Machine-learning estimates, not calculations

Formula & Method & Remark & Result \\
\hline
TiSi2(021) (Cmcm)/rhombohedral SrCN2(11-20) junction & estimated r²SCAN+rVV10 & this method failed a lab check: work of separation & interface separation energy 0.9 J m-2 \\
trigonal HfTe2(0001)/hexagonal Ti3AlC2(0001) junction & estimated r²SCAN+rVV10 & - & interface separation energy 1.9 J m-2 \\
tetragonal BaNb4O6(001)/cubic Co(111) junction & estimated r²SCAN+rVV10 & - & interface separation energy 1.8 J m-2 \\
Pm-3m HfRu(110) on P4/mmm TiAlN2(001) [rock salt (100)] & estimated r²SCAN+rVV10 & - & interface separation energy 2.6 J m-2 \\
cubic NiAl(110)/hexagonal Mo2GaC(0001) junction & estimated r²SCAN+rVV10 & - & interface separation energy 4.5 J m-2 \\
C2/m Pt3Si(110) on I4/mcm TiSb2(112) & estimated r²SCAN+rVV10 & - & interface separation energy 2.6 J m-2 \\
tetragonal Mo5Si3(110)/hexagonal ZrNi3(10-11) junction & estimated r²SCAN+rVV10 & - & interface separation energy 4.9 J m-2 \\
orthorhombic Mo2C(101)/hexagonal BeO(10-10) junction & estimated r²SCAN+rVV10 & this method failed a lab check: work of separation & interface separation energy 1.1 J m-2 \\
hexagonal Hf2S(10-12)/tetragonal Nb4O5(100) junction & estimated r²SCAN+rVV10 & - & interface separation energy 3.5 J m-2 \\
cubic PrHg(111)/cubic HfN(100) junction & estimated r²SCAN+rVV10 & - & interface separation energy 1.6 J m-2 \\
cubic ScSe(100)/tetragonal LaOBr(001) junction & estimated r²SCAN+rVV10 & this method failed a lab check: work of separation & interface separation energy 0.3 J m-2 \\
trigonal Ac2O3(0001)/orthorhombic BaH2(001) junction & estimated r²SCAN+rVV10 & - & interface separation energy 0.8 J m-2 \\
hexagonal AlB2(0001)/tetragonal Tb2O2Te(103) junction & estimated r²SCAN+rVV10 & this method failed a lab check: work of separation & interface separation energy 1.2 J m-2 \\
Ta(110)/MoB(112) (α-MoB type) & estimated r²SCAN+rVV10 & this method has passed no lab check, and failed one on pairs that react & work of interfacial separation per unit area 5.1 J m-2 \\
hexagonal YCu5(10-10)/orthorhombic Rb2S3(100) junction & estimated r²SCAN+rVV10 & this method failed a lab check: work of separation & interface separation energy 2.4 J m-2 \\
orthorhombic SrNbO3(010)/cubic LiF(100) junction & estimated r²SCAN+rVV10 & this method failed a lab check: work of separation & interface separation energy 1.3 J m-2 \\
orthorhombic IrGe(101)/tetragonal W2B(101) junction & estimated r²SCAN+rVV10 & - & interface separation energy 4.3 J m-2 \\
cubic Cr(111)/cubic AlAs(111)A junction & estimated r²SCAN+rVV10 & this method failed a lab check: work of separation & interface separation energy 3 J m-2 \\
tetragonal TiSb2(110)/monoclinic NbTe2(20-1) junction & estimated r²SCAN+rVV10 & - & interface separation energy 0.8 J m-2 \\
monoclinic Nb2Se3(10-1)/monoclinic MoTe2(001) junction & estimated r²SCAN+rVV10 & - & interface separation energy 0.4 J m-2 \\
Pm-3m ScAl3(111) on P63/mmc Pt2B(10-10) & estimated r²SCAN+rVV10 & - & interface separation energy 3.6 J m-2 \\
cubic TmTl(111)/tetragonal V5Si3(101) junction & estimated r²SCAN+rVV10 & - & interface separation energy 2.8 J m-2 \\
trigonal SrMg2Bi2(0001)/rhombohedral Sr3V2O8(0001) junction & estimated r²SCAN+rVV10 & - & interface separation energy 0.8 J m-2 \\
cubic VH2(111)/orthorhombic Cu3Al(100) junction & estimated r²SCAN+rVV10 & - & interface separation energy 2.3 J m-2 \\